crystal & symmetry & case & method & remark & trap level E_t − E_v (+/0) [eV] \\
\hline
layered hexagonal MgMoN2 & - & interstitial H & ML-HSE06 & further charges may be stable & 1.06 \\
dolomite-type CaSn(BO3)2 & - & N substitutional on O & ML-DD-RSH-CAM & further charges may be stable & 3.04 \\
HfO2 & Pnma & Ta on Hf's site & ML-r2SCAN with HSE06 band edges & further charges may be stable & 4.27 \\
Ba2MgBiSb & No. 36 & Eu substitutional on Mg & ML-HSE06 & further charges may be stable & 0.15 \\
CaZn3O4 & No. 8 & La substitutional on Ca & ML-HSE06 & further charges may be stable & 3.03 \\
Nb2O5 & No. 9 & interstitial Li & ML-HSE06 & further charges may be stable & 3.74 \\
ZnHfN2 & No. 166 & antisite N on the Hf sublattice & ML-DD-RSH-CAM & further charges may be stable & 0.98 \\
ZnBe3Se4 & No. 186 & antisite Zn on the Se sublattice & ML-r2SCAN+rVV10 with HSE06 band edges & further charges may be stable & 1.89 \\
SrS3 & No. 113 & F substitutional on S & ML-HSE06 & further charges may be stable & 0.47 \\
TiSn3O8 & No. 71 & interstitial H & ML-DD-RSH-CAM & further charges may be stable & 3.67 \\
NbSbO4 & No. 2 & F substitutional on O & ML-HSE06 & further charges may be stable & 2.80 \\
K2Ga2Te3S & C2 & Si on Ga's site & ML-DD-RSH-CAM & further charges may be stable & 2.28 \\
Ba2ZrO4 & I4/mmm & F on O's site & ML-HSE06 & further charges may be stable & 4.67 \\
Ca2MgBe2Sn2As6 & No. 7 & Sb substitutional on Sn & ML-HSE06 & further charges may be stable & 0.79 \\
KBa4Bi3O & No. 140 & La substitutional on Ba & ML-DD-RSH-CAM & further charges may be stable & 1.53 \\
LiMg6InO8 & Fm-3m & Li vacancy & ML-DD-RSH-CAM & further charges may be stable & 0.99 \\
Y2CaSe4 & No. 227 & native Y interstitial & ML-r2SCAN+rVV10 with HSE06 band edges & further charges may be stable & 2.61 \\
Ru2Si3 & Pbcn & P on Si's site & ML-HSE06 & further charges may be stable & 1.09 \\
Cr2S3 & No. 2 & S vacancy & ML-HSE06 & further charges may be stable & 1.04 \\
YN & No. 225 & Br substitutional on N & ML-HSE06 & further charges may be stable & 1.15 \\
Sb2O5 & No. 19 & C substitutional on Sb & ML-DD-RSH-CAM & further charges may be stable & 2.19 \\
CaZrO3 & No. 140 & native O interstitial & ML-r2SCAN with HSE06 band edges & further charges may be stable & 0.82 \\
Ca2PaP3 & No. 12 & P vacancy & ML-HSE06 & further charges may be stable & 1.27 \\
Sr6Be6Al3Sb3N16 & No. 31 & Ti substitutional on Al & ML-r2SCAN with HSE06 band edges & further charges may be stable & 2.74 \\